* Ag(001) on NaTaO3(001) (orthorhombic perovskite structure): ML-r2SCAN+rVV10 with HSE06 band edges n-type Schottky barrier 0.21 eV
* interface between RuAl (110) and SrHfO3 (001): ML-r2SCAN+rVV10 with HSE06 band edges n-type Schottky barrier 2.07 eV
* interface between Fe (110) and LaOBr (001): ML-r2SCAN+rVV10 with HSE06 band edges n-type Schottky barrier 1.29 eV
* interface between Cr (110) and quartz-structured GeO2 (0001): ML-r2SCAN+rVV10 with HSE06 band edges n-type Schottky barrier 0.93 eV
* interface between Au (111) and LaInO3 (010): ML-r2SCAN+rVV10 with HSE06 band edges n-type Schottky barrier 2.62 eV
* Bi(0001) on SnO2-ended BaSnO3(001) (cubic perovskite structure): ML-r2SCAN+rVV10 with HSE06 band edges n-type Schottky barrier 0.13 eV
* interface between Ir (111) and KTaO3 (110): ML-r2SCAN+rVV10 with HSE06 band edges n-type Schottky barrier 0.14 eV
* interface between CuAu (101) and NaF (110): ML-r2SCAN+rVV10 with HSE06 band edges n-type Schottky barrier 3.90 eV